Surrogate-model predictions

| Compound | Space group | Case | Theory | Remark | Result |
|---|---|---|---|---|---|
| θ-Al2O3 | - | substitutional La on the Al sublattice next to S replacing an O atom | surrogate HSE06 | shallow levels aren't counted | +3/+2 level below the conduction band minimum 6.1 eV |
| quartz-type GeO2 | - | B occupying one Ge site immediately neighbouring the Hf_Ge substitutional defect | ML-predicted HSE06 | shallow levels aren't counted | transition level above valence band (+1/0) 0.79 eV |
| rutile SnO2 | - | Ge-on-Sn substitution immediately neighbouring Sr on the Sn sublattice | ML-HSE06 | - | pair binding energy for a Fermi level at mid-gap 0.35 eV |
| YOF | R-3m | Sb interstitial in charge state +1, rhombohedral | estimated HSE06 | - | migration barrier 1.41 eV |
| SiC | F-43m | I_int(+1), 3C | ML-predicted r2SCAN | - | migration barrier 1.68 eV |
| Pt | - | substitutional Na on the Pt sublattice diffusing with a Pt vacancy, fcc | estimated r2SCAN | - | migration enthalpy 1.57 eV |
| ferroelectric orthorhombic HfO2 | - | Cu on Hf's site next to a vacancy of Hf | ML-predicted HSE06 | shallow levels aren't counted | position of the -3/-5 level above the VBM 2.33 eV |
| silicon | - | first-neighbour pair formed by S on the Si sublattice and Ag occupying one Si site | ML-predicted HSE06 | - | binding energy when E_F lies at mid-gap 2.09 eV |
| Ge | - | pair made of N at an interstitial site and vanadium at an interstitial site | ML-estimated HSE06 hybrid DFT | - | pair binding energy (isolated defects minus complex) for (N_{i}–vanadium_{i}) (q = 0) from N_{i} (q = -1) + vanadium_{i} (q = +1) 1.79 eV |
| rock-salt MgO | - | Au interstitial, q = +3 | ML-estimated r2SCAN | - | hopping barrier for long-range diffusion 1.51 eV |
| bixbyite In2O3 | - | complex of Ca replacing an In atom and substitutional Y on the In sublattice | ML-predicted HSE06 | shallow levels aren't counted | thermodynamic 0/-1 level above the valence band 0.7 eV |
| anatase TiO2 | - | complex of P in place of one Ti atom and a vacancy on the Ti site | surrogate HSE06 | - | binding energy when E_F lies at mid-gap 0.81 eV |
| wurtzite ZnO | - | K on Zn moving with a neighbouring V_Zn [-3] | surrogate r2SCAN | - | long-range migration barrier 1.5 eV |
| wurtzite GaN | P63mc | complex of C on the Ga site and Ca replacing a Ga atom | surrogate HSE06 | - | equilibrium binding energy at mid-gap 1.17 eV |
| fluorite CeO2 | - | Mn_Ce substitution paired with a Li interstitial | ML-HSE06 | shallow levels aren't counted | ε(+3/+2) − E_V 0.65 eV |
| HfSiO4 | - | Mn in interstitial configuration [+4], zircon-type | estimated r2SCAN | - | migration barrier 0.77 eV |
| Sc2O3 | - | interstitial Mn atom carrying total charge +1, bixbyite | surrogate HSE06 | - | migration barrier 1.18 eV |
| SnO | - | Ge interstitial carrying total charge +2, tetragonal | estimated r2SCAN | - | migration barrier 0.96 eV |
| tetragonal SrTiO3 | - | Zr-on-Sr substitution in the first coordination shell of Hf occupying one Ti site | surrogate HSE06 | shallow levels aren't counted | transition level above valence band (+2/+1) 3.22 eV |
| 2H-WS2 | P63/mmc | Nb_W-Sc_W complex | surrogate HSE06 | shallow levels aren't counted | -2/-3 ionization level above the VBM 1.11 eV |
| zinc-blende InP | - | substitutional As on the In site in the first coordination shell of Al occupying one In site | ML-predicted HSE06 | shallow levels aren't counted | ε(+1/0) above the valence band maximum 0.86 eV |
| wurtzite AlN | P63mc | Be on Al's site next to interstitial N | estimated HSE06 | - | binding energy of the complex formed via Be_Al(0) + N_i(+1) → Be_Al–N_i(+1) 2.02 eV |
| 2H-MoS2 | - | Re atom occupying a Mo site next to substitutional Zn on the Mo sublattice | ML-estimated HSE06 | shallow levels aren't counted | transition level above valence band (0/-1) 0.25 eV |
| zinc-blende ZnS | - | complex of a B_Zn substitution and a C interstitial | estimated HSE06 | shallow levels aren't counted | CBM-referenced depth of ε(+1/0) 1.49 eV |